These calculated values have been blurred a little, so none is exact.

Evaluating the work per unit area to separate the interface into two free surfaces for a Ti2GaN(0001) (P63/mmc)/YScO3(100) (Pnma) junction (remark: this method failed a lab check: work of separation) with approximate r2SCAN+rVV10 gives 2.41 J/m².
The work per unit area to separate the interface into two free surfaces for Fddd TiGe2(111) on P42/mcm AgTaF6(001) (remark: this method failed a lab check: work of separation), according to approximate r2SCAN+rVV10, is 0.9 J/m².
The value we adopt for the approximate r2SCAN+rVV10 work per unit area to separate the interface into two free surfaces of Fm-3m Cs2PtCl6(110) on P21/m HfSe3(10-1) is about 0.2 J/m².
Checked the approximate r2SCAN+rVV10 reversible work per unit area to separate the interface into two free surfaces for Na(110) on MoSi2(001) and got about 1.55 J/m².
For the reversible work per unit area to separate the interface into two free surfaces of Cu(111) on YF3(001) (β-YF3 structure) (remark: this method failed a lab check: a work of adhesion's change between two substrates), approximate r2SCAN+rVV10 yields 0.6 J/m².
Applied to Pm-3n Nb3Pt(100) on Fm-3m PaN(100), approximate r2SCAN+rVV10 gives the work per unit area to separate the interface into two free surfaces as 3.8 J/m².
Here the work per unit area to separate the interface into two free surfaces for a B6As(10-11) (R-3m)/BaHCl(001) (P4/nmm) junction is given by approximate r2SCAN+rVV10 as about 1.3 J/m².
With the approximate r2SCAN+rVV10 functional, the work per unit area to separate the interface into two free surfaces for a Cs2PtC2(10-10) (P-3m1)/GaN(11-20) (P63mc) junction works out to about 0.46 J/m².
For a system consisting of In(101) on IrSi(010) (MnP structure), the approximate r2SCAN+rVV10 reversible work per unit area to separate the interface into two free surfaces is 2.29 J/m².
Density functional theory with approximate r2SCAN+rVV10 puts the work per unit area to separate the interface into two free surfaces for a HfS3(001) (P21/m)/BaTiO3(110) (P4mm) junction at about 0.5 J/m².
Approximate r2SCAN+rVV10 predicts the work per unit area to separate the interface into two free surfaces for a TaSi2(10-10) (P6422)/HfSe3(001) (P21/m) junction (remark: this method failed a lab check: work of separation) to be 1.68 J/m².
For the reversible work per unit area to separate the interface into two free surfaces of RuAl(110) on TaB(111), approximate r2SCAN+rVV10 yields 4.23 J/m².
If you need the work per unit area to separate the interface into two free surfaces for a Pd4S(001) (P-421c)/GeAsSe(001) (Pnna) junction (remark: this method failed a lab check: work of separation), approximate r2SCAN+rVV10 gives 1.55 J/m².
For the work per unit area to separate the interface into two free surfaces of a ZrW2(110) (Fd-3m)/TiRe(110) (Pm-3m) junction, approximate r2SCAN+rVV10 yields about 5.01 J/m².
For an YPt3(111) (Pm-3m)/PdCoO2(0001) (R-3m) junction, the work per unit area to separate the interface into two free surfaces expected from approximate r2SCAN+rVV10 is about 3.9 J/m².
